Output of a DFT surrogate for real and hypothetical materials (not simulated directly):

NiAlC (P-62m, no. 189) by ML-r2SCAN meta-GGA → plasma energy 3.95 eV
CuMn2Sc3P6 (C2/m, no. 12) by ML-r2SCAN meta-GGA → plasma energy 2.50 eV
Cu5Lu21As14S25 (I4mm, no. 107) by ML-r2SCAN meta-GGA → plasma energy 3.60 eV
In3Y9CaSr3Te16 (Pmma, no. 51) by ML-r²SCAN+rVV10 → plasma energy 1.99 eV